## Cs$_{4}$IBr$_{3}$ (No. 65), Se incorporated on the Br sublattice, in the growth limit that most favours this defect
ML-r2SCAN+rVV10 with HSE06 band edges results
remark: further charges may be stable
formation energy for E$_{F}$ in the middle of the band gap: 0.79 eV

## BaY/a-SiO$_{2}$
ML-DFT-r2SCAN results
remark: a learned potential made the glass; this method failed a lab check
gate electrode EWF: 2.81 eV

## SrLaInS$_{4}$ (No. 62), S vacancy
ML-r2SCAN+rVV10 with HSE06 band edges results
remark: further charges may be stable
acceptor ionization energy (0/-): 2.84 eV

## MnCo3Al4 (P4/mmm)
ML-DFT-r2SCAN results
estimated band gap: 0.00 eV

## Ba2ZnO2Br2 (C2/m)
ML-HSEsol results
remark: without LO-TO splitting
highest optical phonon frequency at Γ: 661 1/cm

## LiCaAlN$_{2}$ (No. 14)
ML-DFT-r2SCAN results
compression modulus: 121 GPa

## manganese monofluoride (MnF) (No. 63)
ML-DFT-r2SCAN results
remark: without LO-TO splitting
highest optical phonon frequency at Γ: 361 1/cm

## Zr$_{7}$Co$_{6}$ (No. 166), interchange of one Co atom and one Zr atom, charge: 0
ML-DFT-r2SCAN results
energy cost of swapping two nearby atoms: 1.35 eV

## amorphous Ta$_{20.1}$Al$_{11.8}$O$_{68.1}$
ML-r2SCAN+rVV10 results
remark: a learned potential made the glass
mass density ρ$_{m}$: 6.37 g/cc

## MgFe$_{2}$Ir$_{2}$ (001) surface (No. 129)
ML-DFT-r2SCAN results
specific surface energy: 1.08 J/m^2

## LaYAl2O6 (R32), (10-11) surface
an ML model of the study of adsorption in HSE06+D4 (starting from r2SCAN's structures) results
energy of adsorption of H$_{2}$O from the D4-corrected HSE06 hybrid functional: -1.19 eV

## Sn$_{3}$BC (No. 73)
ML-DFT-r2SCAN results
enthalpy of formation: 0.12 eV atom⁻¹

## Cs3SiAg2Te4PSe3 (P213)
ML-r2SCAN+rVV10 results
shear modulus G: 7.0 GPa

## Er$_{2}$RuSi$_{3}$ (No. 194)
ML-DFT-r2SCAN results
enthalpy of formation: -0.89 eV atom⁻¹

## Ca$_{3}$BN$_{3}$(110)/CuInSe$_{2}$(101)
ML-r2SCAN+rVV10 with HSE06 band edges results
hole barrier from the film into the substrate: 0.42 eV

## Fe$_{2}$Sn$_{3}$Ge$_{4}$S$_{9}$ (No. 14), for T = 300 K
ML-r2SCAN+rVV10 results
phonon thermal conductivity of the isotopically pure crystal: 1.19 W/m-K

## β-Al1.5Ga0.5O3/β-Ga2O3 on β-Ga2O3(001)
an ML model of a dielectric-dependent hybrid + spin-orbit coupling results
remark: this method failed a lab check
electron barrier from the first layer into the second layer: -1.27 eV

## CaLaB$_{5}$O$_{10}$ (No. 14)
ML-DFT-r2SCAN results
enthalpy of formation: -3.00 eV atom⁻¹

## Au alloyed with Cd (T = 600 K)
ML-DFT-r2SCAN results
GB segregation free energy: -0.23 eV

## amorphous Hf$_{27.1}$Zr$_{6.9}$Al$_{2.2}$O$_{49.2}$N$_{14.7}$
ML-r2SCAN+rVV10 results
remark: a learned potential made the glass
formation energy per atom: -3.20 eV atom⁻¹

## amorphous SiO$_{2}$/HfO$_{2}$ with a mixed-oxide dipole layer (50% Ac, 50% La)
ML-DFT-r2SCAN results
remark: a learned potential made the glass; this method failed a lab check; the HfO2 is largely crystalline
ΔV$_{th}$: -0.630 V

## In(101) deposited on Pb-terminated PbTiO$_{3}$(100)
ML-r2SCAN+rVV10 results
remark: this method failed a lab check
work of separation: 0.52 J/m^2

## Ge$_{0.78125}$Si$_{0.21875}$/Ge$_{0.0625}$Si$_{0.9375}$ heterostructure, (001) orientation, at the in-plane lattice constant of Si$_{0.875}$Ge$_{0.125}$
ML-HSE06 + spin-orbit coupling results
remark: this method failed a lab check
hole barrier from the first layer into the second layer: 0.73 eV

## Ag$_{2}$ZnSnSeS$_{3}$ (No. 8)
ML-DFT-r2SCAN results
shear modulus G: 17.1 GPa

## BaWO$_{4}$(001)/CuInSe$_{2}$(101)
ML-r2SCAN+rVV10 with HSE06 band edges results
hole barrier from the film into the substrate: -3.28 eV

## amorphous Co78Ti11P11
ML-DFT-r2SCAN results
remark: a learned potential made the glass
formation energy per atom: -0.12 eV atom⁻¹

## Sc3GaN4 (P2/m)
ML-DFT-r2SCAN results
enthalpy of formation: -1.66 eV atom⁻¹

## SrNb$_{4}$La$_{12}$ (No. 204)
ML-DFT-r2SCAN results
average linear thermal expansion coefficient at 300 K: 11.2 10⁻⁶/K

## Na$_{4}$EuGe$_{2}$S$_{6}$ (201) surface (No. 5)
ML-r2SCAN+rVV10 results
specific surface energy: 0.51 J/m^2

## Th$_{2}$Cu$_{2}$Al (100) surface (No. 71)
ML-RPBE results
nitrogen adsorption energy calculated with the RPBE functional: -2.22 eV

## Na$_{3}$Mo$_{5}$P$_{6}$O$_{28}$ (No. 167)
ML-DFT-HSE06 results
estimated band gap: 0.13 eV

## Pd$_{8}$Sr$_{2}$Se (No. 160)
ML-DFT-r2SCAN results
bulk resistivity at room temperature: 69 μΩ cm